Estimated by a model fitted to DFT

With ML-estimated HSE06, we obtain for a F atom at an interstitial site next to interstitial N in bixbyite In2O3 (remark: shallow levels aren't counted) a transition level below conduction band (+2/+1) of 1.79 eV.
With surrogate HSE06, we obtain for S on O's site next to Sr on Zr's site in HfZrO4 (space group Pc) (an ordered alloy) (remark: shallow levels aren't counted) a ε(0/-2) − E_V of 2.56 eV.
Calculations on Mg on Si's site next to Sb on Si's site in silicon with ML-HSE06 yield a binding energy in the neutral charge state of 1.66 eV.
With surrogate HSE06, we obtain for the Br_N-V_N pair in wurtzite GaN (remark: shallow levels aren't counted) a transition level above valence band (0/-1) of 3.2 eV.
With ML-r2SCAN, we obtain for Al on interstitial sites, q = +3 in ZrO2 (space group P42/nmc) (tetragonal) an energy barrier for diffusion (excluding formation) of 2.06 eV.
Calculations on Mo on Hf's site next to interstitial H in monoclinic HfO2 with estimated HSE06 (remark: shallow levels aren't counted) yield a transition level above valence band (-1/-2) of 4.82 eV.
With ML-estimated HSE06, we obtain for the nearest-neighbour configuration of interstitial Li and a single Na interstitial in α-quartz SiO2 (remark: shallow levels aren't counted) a transition level above valence band (+2/0) of 5.12 eV.
With ML-predicted HSE06, we obtain for substitutional Al on the Si sublattice paired with a F_C substitution in 4H-SiC (space group P63mc) a binding energy (positive if they attract) (Al_Si(-1) + F_C(+3) → Al_Si–F_C(+2)) of 2.29 eV.
Calculations on an extra Cr atom between lattice sites as a nearest neighbour of S occupying one O site in β-Ga2O3 with ML-HSE06 yield a binding energy associated with S_O(0) + Cr_i(+1) → S_O–Cr_i(+1) of 0.02 eV.
With ML-HSE06, we obtain for a complex of a W_Hf substitution and a V_Hf vacancy in HfSiO4 (space group I41/amd) a Fermi-level-dependent binding energy at the valence band's top of -1.51 eV.
With surrogate HSE06, we obtain for substitutional Ga on the In sublattice next to an extra, interstitial H atom in zinc-blende InP (remark: shallow levels aren't counted) a thermodynamic +1/-1 level above the valence band of 1.33 eV.
With surrogate r2SCAN, we obtain for Cr atom at an interstitial site in charge state +2 in GeO2 (space group P42/mnm) (rutile) a migration barrier of 0.91 eV.
Calculations on a complex of the Sn_Al substitutional defect and a vacancy on the Al sublattice at nearest-neighbour separation in α-Al2O3 with estimated HSE06 yield a binding energy at E_F = the valence band's top of -0.48 eV.
With ML-HSE06, we obtain for the C_i defect directly beside Ge on the Zn sublattice in wurtzite ZnO (remark: shallow levels aren't counted) a +2/+1 thermodynamic level (from VBM) of 2.02 eV.
With ML-predicted HSE06, we obtain for Ga on Al's site next to interstitial Na in wurtzite AlN (remark: shallow levels aren't counted) a +1/-1 ionization level above the VBM of 5.26 eV.